Estimates, from a fitted model

compound | ML-estimated enthalpy of formation [eV/atom]
K2O5: -0.82
SrAl6C4N4: -0.79
Yb8Ge4PbS6O15: -2.61
monoclinic Gd5Pd2 (C2/c, #15): -0.55
Tm2S2SiN2: -1.85
Fe3Rh: -0.08
PrB2: -0.56
Li4Te2WO11: -1.88
HfAl2.2Zn0.8: -0.43
tetragonal YBrO (P4/nmm, #129): -3.31
Y5Al3: -0.46
Cd2PdCl6: -1.07
hexagonal Ta5O6 (P63/mcm, #193): -2.19
BiO0.9Te0.1I: -0.91
Mo3Pd: -0.01
Ni2SiTe4: -0.26
SbO: -1.20
cubic Tm0.95Sm0.05Pt3 (Pm-3m, #221): -0.96
Sm3Gd5O12: -3.78
CsSe: -1.15
LiS: -1.14
Ir0.9Ge0.1O2: -0.93
K0.1Cs0.9O1.87: -1.01
Fe5Ru2: 0.06
Zr3N: -1.07
GeBr3: -0.72
Zn5Li3: -0.20
monoclinic Ca4HfN4 (P21/c, #14): -1.32
BeTl: 0.27
CuCo5: 0.01
Tl4Sn2AuCl15: -1.04